Machine-learning estimates, not calculations

Fm-3m Pt(100) on I-42d AgGaTe2(103) / surrogate r2SCAN+rVV10 (remark: this method failed a lab check: work of separation) / ideal work of separation 2.82 J/m2
F-43m BeS(110) on I4/mmm Sr4P2O(101) / surrogate r2SCAN+rVV10 / ideal work of separation 0.59 J/m2
Fm-3m KI(100) on P63/mmc MnTe(0001) / surrogate r2SCAN+rVV10 / ideal work of separation 0.17 J/m2
ZnV2O6 (201) (C2/m)/SrO (100) (Fm-3m) stack / surrogate r2SCAN+rVV10 / ideal work of separation 1.16 J/m2
WN (10-12) (P-6m2)/K2PtS2 (011) (Immm) stack / surrogate r2SCAN+rVV10 (remark: this method failed a lab check: work of separation) / ideal work of separation 1.71 J/m2
Sr (001) coating on ZrO2 (001) (baddeleyite structure) / surrogate r2SCAN+rVV10 (remark: this method failed a lab check: a work of adhesion's change between two substrates) / ideal work of separation 1.35 J/m2
PdTe (0001) (P6_3/mmc)/Ru (10-10) (P6_3/mmc) stack / surrogate r2SCAN+rVV10 / ideal work of separation 3.24 J/m2
La (111) coating on AlN (10−10) (wurtzite structure) / surrogate r2SCAN+rVV10 (remark: this method failed its lab check) / ideal work of separation 2.37 J/m2
I4/mmm MoSi2(110) on I-42d CuPN2(100) / surrogate r2SCAN+rVV10 (remark: this method failed a lab check: work of separation) / ideal work of separation 2.88 J/m2
HoS (100) (Fm-3m)/As2Te3 (001) (C2/m) stack / surrogate r2SCAN+rVV10 (remark: this method failed a lab check: work of separation) / ideal work of separation 0.94 J/m2
HfGe2 (010) (Cmcm)/HgPo (110) (Fm-3m) stack / surrogate r2SCAN+rVV10 / ideal work of separation 1.65 J/m2
Fm-3m Cu(111) on Fm-3m Yb(110) / surrogate r2SCAN+rVV10 / ideal work of separation 2.34 J/m2
Ru (0001) coating on Bi2O3 (010) (bismite structure) / surrogate r2SCAN+rVV10 (remark: this method failed a lab check: a work of adhesion's change between two substrates) / ideal work of separation 1.17 J/m2
Hf (10-11) (P6_3/mmc)/YSe (100) (Fm-3m) stack / surrogate r2SCAN+rVV10 / ideal work of separation 1.7 J/m2
AlB2 (0001) (P6/mmm)/MgPd (111) (Pm-3m) stack / surrogate r2SCAN+rVV10 / ideal work of separation 3 J/m2
Os (0001) coating on SrMoO4 (112) (scheelite structure) / surrogate r2SCAN+rVV10 (remark: this method failed a lab check: a work of adhesion's change between two substrates) / ideal work of separation 0.9 J/m2
Na (110) coating on NiGe (111) (MnP structure) / surrogate r2SCAN+rVV10 (remark: this method has passed no lab check, and failed one on pairs that react) / ideal work of separation 1.3 J/m2
TiB2 (0001) (P6/mmm)/Ba3V2O8 (0001) (R-3m) stack / surrogate r2SCAN+rVV10 (remark: this method failed a lab check: work of separation) / ideal work of separation 0.74 J/m2
FeRh (111) (Pm-3m)/SrMg (100) (Pm-3m) stack / surrogate r2SCAN+rVV10 / ideal work of separation 3.17 J/m2
Pt (100) (Fm-3m)/NdSb (100) (Fm-3m) stack / surrogate r2SCAN+rVV10 / ideal work of separation 3.19 J/m2
YSi (001) (Cmcm)/BaWO4 (101) (I4_1/a) stack / surrogate r2SCAN+rVV10 (remark: this method failed a lab check: work of separation) / ideal work of separation 0.98 J/m2
P6/mmm NbAu2(11-20) on Fm-3m Ca(100) / surrogate r2SCAN+rVV10 / ideal work of separation 2.47 J/m2
SiTe2 (0001) (P-3m1)/Nb3B4 (001) (Immm) stack / surrogate r2SCAN+rVV10 / ideal work of separation 3.01 J/m2
Cr2O3 (01-12) (R-3c)/GaN (11-20) (P6_3mc) stack / surrogate r2SCAN+rVV10 / ideal work of separation 3.11 J/m2
V5Si3 (110) (I4/mcm)/LaZn5 (11-21) (P6/mmm) stack / surrogate r2SCAN+rVV10 / ideal work of separation 3.16 J/m2
Li (111) (Im-3m)/SrO (100) (Fm-3m) stack / surrogate r2SCAN+rVV10 (remark: this method failed a lab check: work of separation) / ideal work of separation 0.93 J/m2
Cr (110) coating on PbWO4 (001) (scheelite structure) / surrogate r2SCAN+rVV10 (remark: this method failed a lab check: a work of adhesion's change between two substrates) / ideal work of separation 1.73 J/m2
ZrO2 (110) (Pca2_1)/CdZnTe2 (100) (P-4m2) [zincblende (110)] stack / surrogate r2SCAN+rVV10 / ideal work of separation 0.58 J/m2
P-6m2 WN(10-10) on Fm-3m Al(110) / surrogate r2SCAN+rVV10 / ideal work of separation 2.05 J/m2
F-43m TiPtGe(110) on Pbam Pb3O4(100) / surrogate r2SCAN+rVV10 / ideal work of separation 3.22 J/m2
Ir (111) (Fm-3m)/Cu15Si4 (100) (I-43d) stack / surrogate r2SCAN+rVV10 / ideal work of separation 4.07 J/m2
NbSe2 (0001) (P6_3/mmc)/NdB6 (111) (Pm-3m) stack / surrogate r2SCAN+rVV10 / ideal work of separation 0.86 J/m2